Estimates for ideal, clean interfaces

At the surrogate r²SCAN+rVV10 level, the hexagonal Tm(0001)/rhombohedral Al₂O₃(01-12) interface (remark: this method failed a lab check: work of separation) shows a work of separation per unit area of 2.12 J m⁻². According to surrogate r²SCAN+rVV10, the cubic Ag(100)/tetragonal ZnGeP₂(100) interface (remark: this method failed a lab check: work of separation) has a work of separation per unit area of 1.24 J m⁻².